Estimates, from a fitted model

For each compound: ML-estimated band gap [electron volts]; ML-estimated melting temperature [K]
Rb3Hf2Cu3S7: 2.0, 1379
Ho3Al3BAs7: 1.1, 1593
ClKNa2Se: 3.7, 1052